A fitted model's guesses

PtCo2Al in Cmmm; ML-DFT (r2SCAN); predicted band gap with SOC 0.00 eV